Calculated results with some random noise added

approximate HSE06 predicts that La at a Zr site paired with a Sr atom occupying a Hf site in HfZrO4 [Pc] (an ordered alloy) has a complex binding energy, La_Zr(-1) + Sr_Hf(-2) → La_Zr–Sr_Hf(-3) of -0.52 eV.

approximate HSE06 gives the N_O substitutional defect adjacent to an interstitial F atom in bixbyite In2O3 (remark: N_O–F_i(+3) can rearrange into a lower defect; N_O–F_i(+3) is lower with its parts further apart; N_O–F_i can rearrange into a lower defect; F_i can rearrange into a lower defect) a charge-conserving binding energy for N_O(+4) + F_i(-1) → N_O–F_i(+3) of 0.72 eV.

approximate HSE06 predicts that Ge on the Zr sublattice and Hf on the Zr sublattice on neighbouring sites in baddeleyite (ZrO2) has a binding energy (attraction positive) for Ge_Zr(-2) + Hf_Zr(0) → Ge_Zr–Hf_Zr(-2) of -0.23 eV.

approximate HSE06 gives calcium on the lanthanum site paired with an oxygen vacancy in rhombohedral LaAlO3 [R-3c] a binding energy (positive if they attract) (between neutral defects) of 3.36 eV.